Machine-learning estimates for real and hypothetical materials (not simulated directly)

The (010) surface of SrNi(CN)4·5H2O (space group C2/m) (from the bulk band edges) was studied in ML-hybrid DFT (HSE06), where its ionization energy equals 7.42 eV.
Within ML-DFT (r2SCAN), Sr3Mn3Nb6V6N14 (space group No. 119) is found to have a plasma frequency of 2.31 eV.
CaLaMg2Ni (space group No. 123) was studied in ML-DFT (r2SCAN), where its shear modulus equals 23.3 GPa.
Within ML-r²SCAN+rVV10, tetragonal Cu2CdSnS4 (001)/B3 AlSb (110) (remark: this method failed a lab check) is found to have a work of separation of 0.52 J/m².
The (110) surface of TiO2 (space group P42/mnm) was studied in ML-DFT (r2SCAN), where its ionization energy equals 7.65 eV.
Cmcm CaPtO3(110) on P63mc ZnS(10-10) [4H polytype] was studied in ML-r²SCAN+rVV10 with HSE06 band edges, where its valence offset (film less substrate) equals 0.30 eV.
Within ML-r²SCAN+rVV10, MgCu2-type ScNi2 (100)/CuAu-I-type MnPt (101) (remark: this method failed a lab check) is found to have a work of separation of 3.64 J/m².
The (11-1) surface of MoO2(NO3)2 (space group No. 14) was studied in an ML model of the study of adsorption in HSE06 (starting from r²SCAN+rVV10's structures), where its adsorption energy of CO by HSE06 equals -0.12 eV.
Within ML-DFT (r2SCAN), the V_Ir^0 defect in ZrIrGa (space group No. 216) (Ir-rich limit) is found to have a formation energy of 2.17 eV.
The Pb_Bi defect in Bi3GaO6 (space group No. 148) (growth conditions giving the lowest defect formation energy) was studied in ML-r²SCAN with HSE06 band edges (remark: further charges may be stable), where its formation energy with Fermi level in mid gap equals -0.02 eV.
CaNb9Tl3NiO26 (space group No. 4) was studied in ML-hybrid DFT (HSE06), where its electronic permittivity equals 4.94.
Within ML-r²SCAN+rVV10, Sb and Te on each other's sites in Au2SbTe2 (space group P63/mmc) (charge: 0) is found to have an energy to exchange two nearby atoms of 0.23 eV.
Cr (110) in contact with Ga-terminated Ti2GaC (0001) (211 MAX structure) was studied in ML-r²SCAN+rVV10 (remark: this method failed a lab check), where its work of separation equals 3.63 J/m².
Within ML-DFT (r2SCAN), BaMg2Sn2As3P2 (space group No. 33) is found to have a static dielectric constant of 14.9.
The Li_Mg defect in MgAu2F8 (space group No. 14) was studied in ML-DD-RSH-CAM (remark: further charges may be stable), where its transition level above valence band (0/-1) equals 2.55 eV.
TeO3 (space group No. 227) was studied in ML-DFT (r2SCAN) (remark: without LO-TO splitting), where its highest zone-center phonon frequency equals 861 cm-1.
GeGa2PoSe3 (space group No. 1) was studied in ML-r²SCAN+rVV10, where its mean electron effective mass equals 0.261 m_e.
Y14Sc2Al21In24Ga3 (space group Pmm2) was studied in ML-DFT (r2SCAN), where its shear modulus equals 41.0 GPa.
Within ML-r²SCAN and r²SCAN+rVV10, Cd4Se3Te (space group No. 31) is found to have an electronic permittivity of 6.67.
The (001) surface of LaNb7Al4O24 (space group No. 11) was studied in ML-RPBE, where its adsorption energy of H by RPBE equals -0.08 eV.
crystalline Hf3MoN4 on amorphous SiO2 was studied in ML-DFT (r2SCAN) (remark: a learned potential made the glass; this method failed a lab check), where its effective work function equals 4.76 eV.
Within ML-r²SCAN+rVV10, the V_In^0 defect in InO (space group No. 164) (In-rich limit) is found to have a formation energy of 5.12 eV.
Within ML-PBEsol+U, MgFe2NiO5 (space group P-62c) (remark: without LO-TO splitting) is found to have a highest zone-center phonon frequency of 679 cm-1.
Within ML-DFT (r2SCAN), a-Co-B-Si (27 at.% B and 21 at.% Si, balance Co) (remark: a learned potential made the glass) is found to have a density of 6.96 g/cm³.
IrAs2 (space group No. 14) was studied in ML-r²SCAN, quasi-harmonic to first order, where its mean linear thermal expansion at 300 K by r2SCAN equals 6.2 10⁻⁶/K.
Within ML-DFT (r2SCAN), the (010) surface of Ca2Y3SiAu3 (space group No. 26) is found to have a work function of 2.99 eV.
Ca4Mn2O7 (space group P-6m2) was studied in ML-DFT (r2SCAN), where its shear modulus equals 63 GPa.
Within ML-DFT (r2SCAN), an isolated Ni impurity in Zr (space group No. 194) is found to have a heat of solution from its element of 0.60 eV.
Within ML-r²SCAN with HSE06 band edges, 6H-SiC (0001) covered by ScGa2 (remark: this method failed a lab check) is found to have an electron barrier of 0.96 eV.
Within ML-DFT (r2SCAN), La6MnAl9Rh2 (space group R-3m) is found to have a predicted band gap of 0.00 eV.
The (001) surface of YNb3O6 (space group No. 1) was studied in ML-DFT (r2SCAN), where its surface energy equals 1.35 J/m2.
Within ML-r²SCAN, quasi-harmonic to first order, SnRaO3 (space group No. 6) is found to have a mean linear thermal expansion at 300 K by r2SCAN of 9.7 10⁻⁶/K.